Machine-learning estimates, not calculations

cubic PtSn2(110) deposited on AlB2-type YSi2(10-11) / ML-estimated r2SCAN+rVV10 / work of separation 1.3 J m⁻²
orthorhombic Ca3GeO(121) deposited on orthorhombic LaFeO3(100) / ML-estimated r2SCAN+rVV10 / work of separation 1.2 J m⁻²